Surrogate-model predictions

1. TmTl(111) (Pm-3m)/CuAlS<sub>2</sub>(103) (I-42d): ML-estimated r2SCAN+rVV10 (remark: this method failed a lab check: work of separation) work of separation W<sub>sep</sub> 2.07 J/m^2
2. P63/mmc Ta4AlC3(0001) on R-3m Bi(0001): ML-estimated r2SCAN+rVV10 work of separation W<sub>sep</sub> 1.52 J/m^2